Neural-network predictions for known or invented materials (not calculations)

We ran ML-r2SCAN with HSE06 band edges on a ZrIr3/ZnO (0001) stack (remark: this method failed a lab check) and found that its n-type Schottky barrier height is -0.66 eV. We ran an ML model of a dielectric-dependent hybrid with spin–orbit coupling on Ca0.5Pb0.5TiO3/Ca0.5Pb0.5SnO3 on KTa0.75Nb0.25O3(001) (remark: this method failed a lab check) and found that its conduction-band offset (Ca0.5Pb0.5SnO3 minus Ca0.5Pb0.5TiO3) is 0.57 eV. When crystalline MoZr on amorphous HfSiO4 is calculated with ML-r2SCAN meta-GGA (remark: a learned potential made the glass), the unrelaxed interfacial separation energy per unit area is 2.74 J/m2. We ran an ML model of a dielectric-dependent hybrid with spin–orbit coupling on the β-Ga2O3/β-(InxGa1−x)2O3 (x = 0.25) heterojunction (substrate: β-Ga2O3(001)) (remark: this method failed a lab check) and found that its conduction-band offset (β-In0.5Ga1.5O3 minus β-Ga2O3) is -0.34 eV. We ran ML-r2SCAN+rVV10 on Ra6Sr9Ta5F55 in P1 and found that its me* is 39 mₑ. When Sr3Y3N5 in P-1 (at 300 K) is calculated with ML-r2SCAN meta-GGA, the κ_lat without phonon-isotope scattering is 3.5 W m⁻¹ K⁻¹. When Li2Ca4Y2Ge3Au5 in P-4m2 is calculated with ML-r2SCAN meta-GGA, the unscreened plasma frequency is 2.82 eV. When amorphous SiO2/HfO2 with an oxide layer of 50% Nb and 50% Sr is calculated with ML-r2SCAN meta-GGA (remark: a learned potential made the glass; this method failed a lab check; the HfO2 is largely crystalline), the Vth change is -0.678 V. When bilayer WSSe is calculated with ML-r2SCAN+rVV10 (remark: this method failed a lab check), the energy per unit area required to separate the layers is 0.353 J/m2. We ran ML-r2SCAN, without spin-orbit coupling, over all directions on Sr2CaH4F2 in I4/mmm and found that its me* is 0.68 mₑ. We ran ML-r2SCAN+rVV10 on the inverse perovskite Ba3GeO(100) surface in Pnma (from the bulk band edges) and found that its ionization potential is 1.76 eV. When Y3Ge5 (010) (Fdd2) on a BN (0001) (P63/mmc) substrate is calculated with ML-r2SCAN+rVV10 (remark: this method failed a lab check), the work per unit area to separate the interface into two free surfaces is 0.35 J/m2. We ran ML-r2SCAN+rVV10 on V(Tl)^0 in Tl2CdTe4 in I-4 (Tl-rich) and found that its E_f is 1.85 eV. When the Cu6S(11-24) surface in P-31c is calculated with ML-r2SCAN meta-GGA, the WF is 4.66 eV. When silver tungstate (Ag2WO4) in P-1 is calculated with ML-r2SCAN meta-GGA, the mh is 2.97 mₑ. We ran ML-r2SCAN meta-GGA on the SmPt3Zn(100) surface in P4/nmm and found that its r2SCAN Ead(OOH) is 2.41 eV.